These calculated values have been blurred a little, so none is exact.

When Ga migration by the vacancy mechanism in La2O3 (P-3m1, hexagonal, on La's site, paired with a vacancy of La, charge -3) is treated with approximate HSE06, the Em in the (0 0 1) plane is 1.48 eV.
System: Fᵢ diffusion in bulk 2H-tungsten diselenide (q = -1) (remark: r2SCAN's barrier changed by -0.10 eV from the smaller supercell to the larger, so it may not be converged in the cell's size); functional: approximate r2SCAN; Em in the (0 0 1) plane: about 1.67 eV.
Within the approximate r2SCAN approximation, the migration barrier for 3D percolation for Hᵢ diffusion in zinc-blende cadmium telluride (q = -1) takes the value 1.2 eV.
The migration energy barrier along the [0 0 1] direction that approximate HSE06 assigns to Auᵢ diffusion in orthorhombic disilicon dinitride oxide (q = +1) is about 0.46 eV.
In the approximate r2SCAN description of diffusion of Sc-site Be via Sc vacancies in bixbyite scandium oxide (q = -4) (remark: The guest and the vacancy have formal charges of one sign, so they may repel, and be kept together only by the definition), the migration barrier for 3D percolation is 2.21 eV.
According to approximate r2SCAN, the migration barrier for 3D percolation for Mnᵢ diffusion in bixbyite indium oxide (q = +2, unpaired electrons: 5) equals about 0.2 eV.
The approximate HSE06 data give the migration energy barrier along the [0 1 0] direction for Pdᵢ diffusion in θ-alumina (q = 0) as 0.19 eV.
